Estimates for ideal, clean interfaces

crystal, theory, remark, separation work [J/m^2]
Fm-3m HoTe(100) on Fm-3m ScN(100), estimated r2SCAN+rVV10, this method failed a lab check: work of separation, 0.96
Fm-3m Pt(111) on Pm-3m VIr3(110), estimated r2SCAN+rVV10, -, 4.69
hexagonal Ru(0001) grown on trigonal MgI₂(0001), estimated r2SCAN+rVV10, this method failed a lab check: work of separation, 0.45
orthorhombic Zr₂Se(100) grown on tetragonal MnPd(110), estimated r2SCAN+rVV10, -, 2.37
rhombohedral Bi₂Te₂S(0001) grown on hexagonal GaS(0001), estimated r2SCAN+rVV10, -, 0.2
hexagonal Ti₃Se₄(101̄0) grown on orthorhombic TlF(100), estimated r2SCAN+rVV10, this method failed a lab check: work of separation, 0.8
hcp Lu(0001) grown on orthorhombic BaH₂(001), estimated r2SCAN+rVV10, this method failed a lab check: work of separation, 1.4
perovskite GdScO₃(110) grown on 4H SiC(112̄0), estimated r2SCAN+rVV10, -, 2.87
I4/mmm In(001) on Cmcm VB(010), estimated r2SCAN+rVV10, -, 3.15
hexagonal K₃Sb(0001) grown on orthorhombic NaAlF₄(010), estimated r2SCAN+rVV10, -, 0.4
Im-3m K(100) on P63mc GaN(11-20), estimated r2SCAN+rVV10, this method failed a lab check: work of separation, 0.82
tetragonal Pd₄S(001) grown on anti-ThCr2Si2-type Gd₂BiO₂(101), estimated r2SCAN+rVV10, -, 2.33